Estimates, from a fitted model

> what's the room-temperature ML-estimated Hill shear modulus of Yb2Zr2O7?
90 gigapascals